Output of a DFT surrogate:

ML-r2SCAN gives YTiSi3SnPt7 (Pm) an optical reflectivity R at 450 nm of 50.0 %.
ML-r2SCAN+rVV10 gives trigonal PSeV (P3m1) an optical reflectivity R at 450 nm of 45.7 %.
ML-r2SCAN predicts that orthorhombic NiSrZn (Pnma) has an optical reflectivity R at 450 nm of 56.5 %.
ML-r2SCAN gives monoclinic Au3CuSr (C2/c) an optical reflectivity R at 450 nm of 50.5 %.
ML-r2SCAN gives tetragonal Cu7InTaZr4 (I41md) an optical reflectivity R at 450 nm of 49.1 %.
ML-r2SCAN predicts that monoclinic Al3Ba4Zn2 (C2/m) has an optical reflectivity R at 450 nm of 50.9 %.
ML-r2SCAN predicts that Ca2BaPt2 (P4/mbm) has an optical reflectivity R at 450 nm of 42.2 %.
ML-r2SCAN predicts that Ti3Pt2Al4 (C2/m) has an optical reflectivity R at 450 nm of 46.1 %.
ML-r2SCAN predicts that rhombohedral GeNTiZr (R3m) has an optical reflectivity R at 450 nm of 52.2 %.
ML-r2SCAN gives NbRuSi (Pnma) an optical reflectivity R at 450 nm of 52.4 %.
ML-r2SCAN predicts that Y6InSi4Sn5 (C2/c) has an optical reflectivity R at 450 nm of 54.1 %.
ML-r2SCAN predicts that Pd2PtS2 (Ibam) has an optical reflectivity R at 450 nm of 49.6 %.
ML-r2SCAN predicts that orthorhombic AlAu2Mg6 (Immm) has an optical reflectivity R at 450 nm of 80.9 %.
ML-r2SCAN gives trigonal HfMnSb2 (P-3m1) an optical reflectivity R at 450 nm of 43.4 %.
ML-r2SCAN+rVV10 gives orthorhombic Ba2Sc2Zn (Ibam) an optical reflectivity R at 450 nm of 50.0 %.
ML-r2SCAN predicts that cubic Cu2OPd2Pt4 (Fm-3m) has an optical reflectivity R at 450 nm of 58.3 %.
ML-r2SCAN gives tetragonal BaCoP2Rh (I-4m2) an optical reflectivity R at 450 nm of 34.9 %.
ML-r2SCAN gives Mg2CoSnPt6O11 (P-62m) an optical reflectivity R at 450 nm of 29.6 %.
ML-r2SCAN gives trigonal SbSi2Zn (P321) an optical reflectivity R at 450 nm of 49.1 %.
ML-r2SCAN gives orthorhombic AuCoRhRu (Pmmm) an optical reflectivity R at 450 nm of 68.2 %.
ML-r2SCAN gives In3Co8Ni3Ir4 (P-1) an optical reflectivity R at 450 nm of 58.2 %.
ML-r2SCAN gives hexagonal GaIn4Ru2Si (P-6m2) an optical reflectivity R at 450 nm of 48.5 %.
ML-r2SCAN predicts that cubic CaNi2Sc (Fm-3m) has an optical reflectivity R at 450 nm of 41.4 %.
ML-r2SCAN predicts that tetragonal CuGeSc2 (P4/mmm) has an optical reflectivity R at 450 nm of 44.7 %.
ML-r2SCAN predicts that tetragonal Cr2InV (P4/mmm) has an optical reflectivity R at 450 nm of 54.3 %.
ML-r2SCAN predicts that ZrNiRhPt (Pmmm) has an optical reflectivity R at 450 nm of 63.0 %.
ML-r2SCAN gives Sc4Te3S (I4mm) an optical reflectivity R at 450 nm of 25.0 %.
ML-r2SCAN gives tetragonal Ag4Ga3InSr2 (P-4m2) an optical reflectivity R at 450 nm of 65.1 %.
ML-r2SCAN predicts that cubic Ge6InSr2 (Fm-3m) has an optical reflectivity R at 450 nm of 57.7 %.
ML-r2SCAN predicts that Ti2AuSi3 (Fmmm) has an optical reflectivity R at 450 nm of 47.7 %.
ML-r2SCAN gives monoclinic Ga5Pt4Zn4 (Pm) an optical reflectivity R at 450 nm of 55.0 %.
ML-r2SCAN predicts that ErIrGe (P-62m) has an optical reflectivity R at 450 nm of 40.5 %.